## Ba2Zr4Ta3ReO2 (I-4m2), (211) surface
ML-r²SCAN results
work function Φ: 2.78 eV

## non-crystalline (BaO)0.63(ZrO2)0.37
ML-r²SCAN+rVV10 results
remark: a learned potential made the glass
mass density (ρ): 5.31 g/cm^3

## C4H7N5O2 (P21/c)
ML-HSE06 results
estimated bandgap energy: 4.75 eV

## non-crystalline Ge20Sb17Te54S9 (at.%)
ML-r²SCAN+D3 results
remark: a learned potential made the glass
form. energy: -0.01 eV/atom

## CdAg2Br4 (I-42m)
ML-r²SCAN+rVV10 results
compression modulus: 19.8 GPa

## 1L-GaTe supported on Os(0001)
ML-r²SCAN+rVV10 with HSE06 band edges results
remark: this method failed a lab check
n-type SBH: 0.74 eV

## Hf2CO (Fd-3m), (100) surface
ML-r²SCAN results
work function Φ: 2.35 eV

## Bi7KH8Se8 (R-3m)
ML-r²SCAN results
modulus of elasticity in shear: 11.8 GPa

## Ba6IrPd (C2/m)
ML-HSE06 results
estimated bandgap energy: 0.00 eV

## non-crystalline (Al2O3)0.344(SiO2)0.438(Na2O)0.219
ML-r²SCAN+rVV10 results
remark: a learned potential made the glass
energy of formation from the elements: -2.96 eV/atom

## Th2PI3 (C2/m), (100) surface
ML-r²SCAN+D4 results
work function Φ: 3.59 eV

## amorphous Ta27Ge25P24Mg24 oxide
ML-r²SCAN+rVV10 results
remark: a learned potential made the glass
mass density (ρ): 4.71 g/cm^3